| crystal | functional | remark | result |
|---|---|---|---|
| crystalline Nb3Al deposited on a-HfO2 | ML-r2SCAN meta-GGA | a learned potential made the glass | W_sep (unrelaxed) 2.79 J/m2 |
| cubic SrF2(111)/tetragonal In2S3(001) | ML-r2SCAN+rVV10 with HSE06 band edges | - | barrier height for holes going from SrF2 to In2S3 -3.79 eV |